Machine-learning estimates, not calculations

According to surrogate r2SCAN+rVV10, P-4m2 AlGaAs2(100) [zincblende (110)] on Fm-3m LiBr(110) has a W_sep of 0.8 J/m².
At the surrogate r2SCAN+rVV10 level, I4/mmm TiH2(112) on Fm-3m ZrN(100) shows a W_sep of 1.84 J/m².
At the surrogate r2SCAN+rVV10 level, cubic ZrIr3(110) deposited on hexagonal MoC(11-20) shows a W_sep of 5.2 J/m².
At the surrogate r2SCAN+rVV10 level, tetragonal Ta2B(001) deposited on cubic GaAs(110) (remark: this method failed a lab check: work of separation) shows a W_sep of 2.84 J/m².
According to surrogate r2SCAN+rVV10, cubic PdCu3(100) deposited on face-centered cubic Pt(100) has a W_sep of 4.21 J/m².
At the surrogate r2SCAN+rVV10 level, tetragonal GeO2(110) deposited on trigonal SrGeTeO6(0001) shows a W_sep of 0.56 J/m².
At the surrogate r2SCAN+rVV10 level, C2/m Ga2O3(100) on Fd-3m Ge(110) shows a W_sep of 0.37 J/m².
According to surrogate r2SCAN+rVV10, rhombohedral KSmS2(0001) deposited on trigonal Ge2As2Te5(0001) has a W_sep of 0.29 J/m².
At the surrogate r2SCAN+rVV10 level, cubic Sc4C3(100) deposited on tetragonal PtS(101) shows a W_sep of 2.75 J/m².
At the surrogate r2SCAN+rVV10 level, cubic KMgF3(110) deposited on cubic Li2Te(111) shows a W_sep of 0.56 J/m².
At the surrogate r2SCAN+rVV10 level, 3C-Ag(111) deposited on orthorhombic TiGe2(010) shows a W_sep of 1.97 J/m².
At the surrogate r2SCAN+rVV10 level, orthorhombic PtSi(100) deposited on orthorhombic BeSiN2(100) (remark: this method failed a lab check: work of separation) shows a W_sep of 2.56 J/m².
According to surrogate r2SCAN+rVV10, the TiN(110)/Sc(0001) interface (remark: this method has passed no lab check, and failed one on pairs that react) has a W_sep of 4.05 J/m².
According to surrogate r2SCAN+rVV10, orthorhombic Nb5B6(010) deposited on tetragonal Sm2O2Te(101) (remark: this method failed a lab check: work of separation) has a W_sep of 2.14 J/m².
According to surrogate r2SCAN+rVV10, trigonal Co2AlSi2(11-20) deposited on cubic LuMg(100) has a W_sep of 3.16 J/m².
At the surrogate r2SCAN+rVV10 level, CsCl-type TiTc(100) deposited on 1T-PtTe2(0001) shows a W_sep of 2.23 J/m².
According to surrogate r2SCAN+rVV10, the YF3(010)/Cu3Au(111) interface (remark: this method failed a lab check: a work of adhesion's change between two substrates) has a W_sep of 0.38 J/m².
At the surrogate r2SCAN+rVV10 level, Im-3m Fe(110) on I4/mmm Ba4As2O(001) (remark: this method failed a lab check: work of separation) shows a W_sep of 1.37 J/m².
At the surrogate r2SCAN+rVV10 level, trigonal TiSe2(0001) deposited on tetragonal HfSiS(001) shows a W_sep of 0.34 J/m².
At the surrogate r2SCAN+rVV10 level, tetragonal Zr2Ni(101) deposited on SnSe(010) [Cmcm] (remark: this method failed a lab check: work of separation) shows a W_sep of 2.1 J/m².
According to surrogate r2SCAN+rVV10, hexagonal Sc2O2S(0001) deposited on orthorhombic SrGd2O4(100) has a W_sep of 0.79 J/m².
According to surrogate r2SCAN+rVV10, the YTaO4(010)/Nb(110) interface (remark: this method failed a lab check: a work of adhesion's change between two substrates) has a W_sep of 1.53 J/m².
According to surrogate r2SCAN+rVV10, orthorhombic SrSi6N8(010) deposited on cubic Mg2Sn(111) has a W_sep of 1.09 J/m².
At the surrogate r2SCAN+rVV10 level, tetragonal Zr2Ni(101) deposited on hexagonal YCu5(10-10) shows a W_sep of 3.35 J/m².